Estimates, from a fitted model

For each compound: ML-estimated bandgap [electronvolts]; ML-estimated heat of formation [eV atom⁻¹]
Be0.3Zn0.7O = 4.2 -2.18
Cs2AgCl2O = 2.4 -1.43
CuInSe1.9Te0.1 = 1.0 -0.51
Ce4Se2.76Te0.24O10F6 (C2/c, #15) = 3.3 -2.92
Ge0.2Sn0.8Se = 0.9 -0.41
Mg0.5Cd0.5S = 3.5 -1.21
CsHoMnS0.06Se2.94 = 2.0 -1.62
RbGe0.6Sn0.4TaS5 = 1.9 -0.99
TmScS3 = 2.2 -2.25
AlBi4Se8 (F-43m, #216) = 0.64 -0.45
AlSiB6 = 1.6 0.04
Ti0.63Nb0.37S2 = 0.46 -1.35
ZnSnP0.52As1.48 = 0.9 -0.26
Na2PbO3 = 2.6 -1.49
EuCdGe0.9Sn0.1S4 = 2.5 -1.19
Ba4MnAs4 = 0.38 -1.16
ZnO0.6S0.4 = 2.9 -1.48
AlEuAgPO6 = 3.0 -2.77
Cd3Bi6S10I = 1.3 -0.45
SrMg2P2 = 2.1 -1.13
RbSm0.06Tb0.94S2 = 3.7 -2.13
Na1.98K0.02Sn2Hg3S8 = 2.5 -0.58
LiAg3S2O8 = 4.1 -1.29
AlAgGeS4 = 3.1 -0.73